A fitted model's guesses for real and hypothetical materials

Within ML-r2SCAN+rVV10, C3H12N12O2 (P-1, #2) is found to have a predicted derivative of the smallest direct gap with respect to ln V of 1.2 eV. Within ML-r2SCAN, ordered Ba0.25Ca0.75Mg2 (R3m, #160) is found to have an interband part of Im ε(ω) at a photon energy of 1.25 eV of 22. N2Al3 (Fdd2) was studied in ML-r2SCAN, where its interband part of Im ε(ω) at a photon energy of 1.5 eV equals 7. Within ML-r2SCAN+U+rVV10 shifted to the HSE06 gap, TmCrCl6 (C2) is found to have an optical absorption edge at 10 μm⁻¹ (direct transitions only) of 4.6 eV. A N dopant on a S site (N_S) in LaTeSO6 (C2/m, #12) was studied in ML-r2SCAN with HSE06 band edges (remark: further charges may be stable), where its charge-state transition level (0/-) under the CBM equals 1.8 eV. Within ML-r2SCAN, CaTm2O4 (Pnma) is found to have an upper limit of the phonon spectrum of 658 cm-1. AgCdIrO4 (Imma) was studied in ML-r2SCAN+U, where its DOS at E_F with SOC equals 0.21 per eV per atom. the bismuth phosphide BiP5 (P21/m, #11) was studied in ML-r2SCAN, where its v_l equals 4.2 km/s.